Estimated by a model fitted to DFT

When a substitutional zinc impurity at the boron site next to a nitrogen-site vacancy in h-BN (P6₃/mmc, no. 194) is calculated with ML-HSE06, the pairing energy (Fermi energy at the valence band edge, positive if bound) is 3 eV.
We ran ML-estimated r2SCAN on diffusion of oxygen-site arsenic via oxygen vacancies in wurtzite ZnO (P6₃mc, no. 186) (q=+1) and found that its migration barrier is 1.98 eV.
When a substitutional aluminum impurity at the tin site next to a substitutional chlorine impurity at the oxygen site in tetragonal SnO is calculated with estimated HSE06, the pairing energy ((Al_Sn–Cl_O)× from Al_Sn′ + Cl_O•, positive if bound) is 0.55 eV.
When La on Ga's site next to interstitial Mn in wurtzite GaN (P63mc) is calculated with ML-estimated HSE06, the pairing energy ((La_Ga–Mnᵢ)× from La_Ga× + Mnᵢ×, positive if bound) is 0.23 eV.
We ran estimated HSE06 on gallium on a lattice site next to vanadium at an interstitial site in diamond-cubic Ge (remark: shallow levels aren't counted) and found that its trap level Et − Ev (+/0) is 0.56 eV.
When silver diffusing interstitially in polar orthorhombic HfO₂ (Pca2₁, no. 29) (q=-1) is calculated with ML-estimated r2SCAN, the migration barrier is 1.19 eV.
We ran ML-estimated HSE06 on a substitutional carbon impurity at the nitrogen site next to a substitutional cadmium impurity at the aluminum site in wurtzite AlN (P6₃mc, no. 186) and found that its pairing energy ((C_N–Cd_Al)•• from C_N• + Cd_Al•, positive if bound) is 2.61 eV.
We ran ML-estimated HSE06 on a substitutional silver impurity at the silicon site next to cobalt at an interstitial site in zinc-blende Si₀.₅Ge₀.₅ (F4̄3m, no. 216) (chemically ordered alloy) (remark: shallow levels aren't counted) and found that its trap level Et − Ev (+/0) is 0.12 eV.